Machine-learning estimates, not calculations

| Formula | Theory | Remark | Work of separation [J/m²] |
|---|---|---|---|
| BaSnO3(100) [Pm-3m]/RbGeI3(100) [Pm-3m] interface | estimated r2SCAN+rVV10 | - | 0.83 |
| Fe(111) [Im-3m]/Ta5Si3(110) [I4/mcm] interface | estimated r2SCAN+rVV10 | - | 4.5 |
| P63/mcm Y5Si3(0001) on Pnma IrGe(101) | estimated r2SCAN+rVV10 | - | 3.45 |
| TaS2(0001) [P6_3/mmc]/Ti2InN(10-10) [P6_3/mmc] interface | estimated r2SCAN+rVV10 | - | 1.53 |
| Pmc21 ScAlN2(010) [wurtzite (10-10)] on Immm K2PtS2(001) | estimated r2SCAN+rVV10 | - | 0.59 |
| Fm-3m Au(110) on F-43m GaSb(110) | estimated r2SCAN+rVV10 | this method failed a lab check: work of separation | 1.5 |
| Pm-3m ThRh3(100) on Fm-3m LaSb(100) | estimated r2SCAN+rVV10 | - | 3.06 |
| CuZn(110)/IrO2(101) (rutile structure) interface | estimated r2SCAN+rVV10 | this method has passed no lab check, and failed one on pairs that react | 2.54 |
| Ti3InN(100) [Pm-3m]/WN(10-10) [P-6m2] interface | estimated r2SCAN+rVV10 | - | 4.5 |
| Pbam Ru5Si3(110) on P21/c LaVO4(010) | estimated r2SCAN+rVV10 | this method failed a lab check: work of separation | 0.99 |
| Tm(0001) [P6_3/mmc]/YSi2(11-20) [P6/mmm] interface | estimated r2SCAN+rVV10 | - | 2.57 |
| Pd7Se2(001) [P2_1/c]/ZnS(110) [F-43m] interface | estimated r2SCAN+rVV10 | this method failed a lab check: work of separation | 1.21 |
| IrSi(101) [Pnma]/Ir2Si(010) [Pnma] interface | estimated r2SCAN+rVV10 | - | 3.92 |
| NiSi(001) [Pnma]/YCu5(10-10) [P6/mmm] interface | estimated r2SCAN+rVV10 | - | 3.47 |
| Fe(100) [Im-3m]/PdTe(10-10) [P6_3/mmc] interface | estimated r2SCAN+rVV10 | - | 2.14 |
| YCu5(11-21) [P6/mmm]/CoPt(101) [P4/mmm] interface | estimated r2SCAN+rVV10 | - | 3.62 |
| Mo3Ga(110) [Pm-3n]/HoN(100) [Fm-3m] interface | estimated r2SCAN+rVV10 | this method failed a lab check: work of separation | 2.71 |
| Fdd2 Y3Ge5(001) on Fm-3m RbF(100) | estimated r2SCAN+rVV10 | this method failed a lab check: work of separation | 0.29 |
| Fm-3m Co2FeAl(110) on Pm-3m MgAu(111) | estimated r2SCAN+rVV10 | - | 2.64 |
| MnF2(101) [P4_2/mnm]/AgScSe2(10-12) [P-3m1] interface | estimated r2SCAN+rVV10 | - | 0.76 |
| I41/amd Mo2N(100) on P63/mmc Ti(0001) | estimated r2SCAN+rVV10 | - | 5 |
| Pm-3m SrHg(110) on Pm-3m HfIr3(111) | estimated r2SCAN+rVV10 | - | 2.53 |
| TiO2(101) [P4_2/mnm]/PtF4(010) [Fdd2] interface | estimated r2SCAN+rVV10 | - | 1.02 |
| MnPd(001) [P4/mmm]/Mo(100) [Im-3m] interface | estimated r2SCAN+rVV10 | - | 4.43 |
| ZnGeP2(110) [I-42d]/YF3(010) [Pnma] interface | estimated r2SCAN+rVV10 | - | 0.28 |
| LiGa(110) [Fd-3m]/KBiS2(10-14) [R-3m] interface | estimated r2SCAN+rVV10 | this method failed a lab check: work of separation | 0.88 |
| Pnma BaBr2(001) on Fm-3m Rb2Se(111) | estimated r2SCAN+rVV10 | - | 0.35 |
| Fd-3m YNi2(110) on Cmcm FeAl6(100) | estimated r2SCAN+rVV10 | - | 3.75 |
| TiTc(111) [Pm-3m]/TmMg(100) [Pm-3m] interface | estimated r2SCAN+rVV10 | - | 3.56 |
| P-3m1 ZrTe2(0001) on F-43m ZnS(111)A | estimated r2SCAN+rVV10 | this method failed a lab check: work of separation | 0.29 |
| Fm-3m ScSb(100) on Fm-3m ThGe(100) | estimated r2SCAN+rVV10 | - | 1.76 |
| ThGe(100) [Fm-3m]/Hf2Si(001) [I4/mcm] interface | estimated r2SCAN+rVV10 | - | 3.22 |